compound & symmetry & system & theory & remark & result \\
\hline
orthorhombic Ba$_{2}$F$_{8}$Nb & Pnma, orthorhombic & - & ML-r2SCAN+rVV10 & - & bulk modulus B$_{0}$ 62 GPa \\
BaSrSc4Se8 & P-1 & - & ML-r2SCAN+rVV10, without spin-orbit coupling, over all directions & - & CBM effective mass 0.85 mₑ \\
trigonal AgBRu$_{2}$Zr & P$\bar{3}$m1, trigonal & - & ML-DFT (r2SCAN) & - & ΔE$_{f}$ -0.34 eV atom⁻¹ \\
amorphous Sb$_{13}$As$_{9}$Te$_{36}$S$_{42}$ & - & - & ML-r2SCAN+rVV10 & a learned potential made the glass & formation energy per atom -0.01 eV atom⁻¹ \\
rhombohedral La$_{14}$Li$_{3}$Na$_{9}$Se$_{28}$Sr & R$\bar{3}$m, rhombohedral & - & ML-r2SCAN+rVV10 & - & modulus of elasticity in shear 20.8 GPa \\
amorphous Co72B20Si8 & - & - & ML-DFT (r2SCAN) & a learned potential made the glass; the modulus is about 15% above a fully relaxed glass's & Young's modulus of elasticity 185 GPa \\
orthorhombic HfMo$_{6}$Ni$_{9}$RhV$_{15}$ & Pmmm, orthorhombic & - & ML-DFT (r2SCAN) & - & modulus of elasticity in shear 92 GPa \\
rhombohedral CuAlO$_{2}$ (copper aluminum oxide) & R$\bar{3}$m, rhombohedral & Cu-on-Al antisite & ML-DD-RSH-CAM & further charges may be stable & E(0/-1) - E$_{VBM}$ 0.98 eV \\
amorphous 71SrO-29Ta$_{2}$O$_{5}$ (mol%) & - & - & ML-r2SCAN+rVV10 & a learned potential made the glass & Young's modulus of elasticity 64 GPa \\
triclinic Ca$_{2}$O$_{10}$Si$_{2}$TiZr & P$\bar{1}$, triclinic & Tm dopant on a Ca site, growth conditions giving the lowest defect formation energy & ML-r2SCAN with HSE06 band edges & further charges may be stable & defect formation enthalpy with the Fermi energy at midgap -0.99 eV \\
interface between amorphous Al$_{2}$Sn$_{2}$O$_{7}$ and ML MoTe$_{2}$ & - & - & ML-r2SCAN with hybrid band edges & a learned potential made the glass; this method failed a lab check & conduction band offset (Al$_{2}$Sn$_{2}$O$_{7}$ relative to MoTe$_{2}$) -0.70 eV \\
PbZr$_{0.25}$Sn$_{0.75}$O$_{3}$–BaSnO$_{3}$ heterointerface grown on BaZr$_{0.5}$Sn$_{0.5}$O$_{3}$(001) & - & - & an ML model of a dielectric-dependent hybrid with spin–orbit coupling & this method failed a lab check & E$_{v}$(PbZr$_{0.25}$Sn$_{0.75}$O$_{3}$) - E$_{v}$(BaSnO$_{3}$) 0.91 eV \\
SrAgRu2S8 & C2/m & - & ML-DFT (r2SCAN) & - & bare plasma frequency ω$_{pl}$ 1.55 eV \\
orthorhombic C$_{2}$LaTi & Amm2, orthorhombic & - & ML-DFT (r2SCAN) & - & modulus of elasticity in shear 70 GPa \\
Li2MoP5O15 & P21/m & at 300 K & ML-r2SCAN+U & - & isotope-pure lattice thermal conductivity (LTC) 1.65 W m-1 K-1 \\
β-Al0.25In0.25Ga1.5O3/β-Al1.25Ga0.75O3 on β-Ga2O3(010) & - & - & an ML model of a dielectric-dependent hybrid with spin–orbit coupling & this method failed a lab check & E$_{v}$(β-Al$_{0.25}$In$_{0.25}$Ga$_{1.5}$O$_{3}$) - E$_{v}$(β-Al$_{1.25}$Ga$_{0.75}$O$_{3}$) 0.07 eV \\
rhombohedral Sb$_{2}$SnTe$_{4}$ & R$\bar{3}$m, rhombohedral & (10$\bar{1}$10)-oriented surface, from the bulk band edges & ML-hybrid DFT (HSE06) & - & E$_{vac}$ − E$_{VBM}$ 4.46 eV \\
trigonal BaIrO$_{6}$Ti & P312, trigonal & - & ML-DFT (r2SCAN) & without LO-TO splitting & top zone-centre optical mode 712 1/cm \\
triclinic O$_{6}$SiV$_{2}$ & P1, triclinic & - & ML-PBEsol+U & - & static dielectric constant κ 16.2 \\
Nb5Sb4 on Ga2AsSb(001) & - & - & ML-r2SCAN with HSE06 band edges & this method failed a lab check & Schottky barrier Φ$_{n}$ 0.21 eV \\
monoclinic C$_{18}$H$_{18}$O$_{2}$S$_{2}$ & P2$_{1}$/c, monoclinic & temperature: 300 & ML-r2SCAN+rVV10 & - & lattice contribution to the thermal conductivity at room temperature (directional average, single isotope per element, r2SCAN + BTE) 1.51 W m-1 K-1 \\
tetragonal Ag$_{2}$AuCu & P4/nmm, tetragonal & - & ML-DFT (r2SCAN) & - & bare plasma frequency ω$_{pl}$ 8.03 eV \\
Mg5TeH3NO12 & P-62m & - & ML-DFT (r2SCAN) & - & hole mass 6.4 mₑ \\
orthorhombic AgBiF$_{2}$O & Cmcm, orthorhombic & missing F atom & ML-DD-RSH-CAM & further charges may be stable & E(0/-1) - E$_{VBM}$ 3.58 eV \\